Machine-learning estimates, not calculations

ML-predicted DFT-HSE06 gives substitutional Si on the Hf site next to a Co interstitial defect in monoclinic hafnium oxide in #14 (remark: shallow levels aren't counted) a transition level above valence band (0/-1) of 4.57 eV. ML-predicted DFT-HSE06 predicts that substitutional Sb on the Zr site next to substitutional Sb on the Zr site in m-zirconia has a binding energy (positive if they attract) (Sb_Zr(-1) + Sb_Zr(+1) → Sb_Zr–Sb_Zr(0)) of 0.41 eV. ML-estimated DFT-HSE06 gives substitutional Na on the C site next to substitutional Sc on the Si site in 4H-silicon carbide a binding energy (positive if they attract) (Na_C(-2) + Sc_Si(-1) → Na_C–Sc_Si(-3)) of -0.35 eV. estimated DFT-HSE06 predicts that Mn on Ga's site next to interstitial O in wurtzite GaN in P63mc has a binding energy (positive if they attract) (between neutral defects) of 0.94 eV.